Approximate values: calculated results with some random noise added.

Based on approximate r2SCAN, the upper bound on the migration barrier (within the (0 1 0) plane) for Ru_i diffusion in HfO2 (Pca21, polar orthorhombic, singly positive, unpaired electrons: 1) is estimated at 2.75 eV.
In this work, the upper bound on the migration barrier (in all three dimensions) for diffusion of Ta-site Ag via Ta vacancies in TaN (P-6m2, WC-type) at the approximate r2SCAN level is about 4.8 eV.
Here the upper bound on the migration barrier (in all three dimensions) for diffusion of Ti-site Ge via Ti vacancies in TiO2 (I41/amd, anatase, net charge -4) (remark: The r2SCAN search in 96 sites also met a path whose top is at only about 2.0 eV) is given by approximate r2SCAN as 2.40 eV.
The short answer is that the approximate r2SCAN upper bound on the migration barrier (in all three dimensions) for Br migration by the interstitial mechanism in InGaZnO4 (P2/m, ordered crystalline, charge -1) (remark: r2SCAN's barrier changed by -0.40 eV from the smaller supercell to the larger, so it may not be converged in the cell's size; In r2SCAN another form that isn't compact lies up to 0.2 eV below the one that the barrier counts from) is about 3.17 eV.
